1L-PdS2 supported on HfTe2 | ML-r2SCAN+rVV10 | unrelaxed work of separation W_sep: 0.26 J/m^2
CaLa2O4 (space group Fd-3m, No. 227) | ML-r2SCAN and HSE06 | static dielectric constant κ: 17.1
CuNiO2 (space group P-1, No. 2) | ML-r2SCAN, with HSE06's ε∞ | static dielectric constant κ: 11.1
1L-SnO supported on 1T-TaSe2 | ML-r2SCAN+rVV10 | unrelaxed work of separation W_sep: 0.24 J/m^2
Ni3Ca on amorphous Al2O3 with 2 O/nm² between them | ML-r2SCAN meta-GGA (remark: a learned potential made the glass; this method failed a lab check) | EWF: 3.60 eV
ClSiAsTe (space group P4/mbm) | ML-r2SCAN meta-GGA | estimated bandgap energy: 0.07 eV
Na15In3B2P10 (space group P-1, No. 2) | ML-r2SCAN meta-GGA | high-frequency dielectric constant ε_∞: 5.95
ScZr2In (space group I4/mmm), (100) surface | ML-r2SCAN meta-GGA | electron work function: 3.66 eV